A fitted model's guesses

formula & symmetry & method & remark & result \\
\hline
Cu(001) bonded to BaF₂(110) (fluorite structure) & - & ML-r2SCAN+rVV10 with HSE06 band edges & - & n-type SBH 3.67 eV \\
intermetallic Hf₂Ni₂Ga & P4/mbm, No. 127 & ML-r2SCAN meta-GGA & - & unscreened plasma frequency 4.04 eV \\
intermetallic Be₁₂Cu₃Ag₇Pt₈ & F-43m, No. 216 & ML-r2SCAN meta-GGA & - & formation energy -0.38 eV atom⁻¹ \\
amorphous Si61Ti39 oxynitride with 40% N & - & ML-r2SCAN meta-GGA & a learned potential made the glass & per-atom formation energy -2.13 eV atom⁻¹ \\
Hf₃CN₂F₁₀ & C2/m, No. 12 & ML-r2SCANh & - & clamped-ion dielectric permittivity ε(∞) 2.39 \\
amorphous aluminum-carbon-hydrogen (61 at.% Al, 14 at.% C and 25 at.% H, 2.014 g/cc) & - & ML-r2SCAN+rVV10 & a learned potential made the glass & Young's modulus 95 GPa \\
intermetallic NaAl₃Sn & Cmc2₁, No. 36 & ML-r2SCAN meta-GGA & - & unscreened plasma frequency 4.24 eV \\
K₀.₅Na₀.₅Ta₀.₅Nb₀.₅O₃/K₀.₅Ag₀.₅Ta₀.₂₅Nb₀.₇₅O₃, strained to SrTiO₃ (001) & - & an ML model of a dielectric-dependent hybrid+SOC & this method failed a lab check & electron barrier from K₀.₅Na₀.₅Ta₀.₅Nb₀.₅O₃ into K₀.₅Ag₀.₅Ta₀.₂₅Nb₀.₇₅O₃ -0.30 eV \\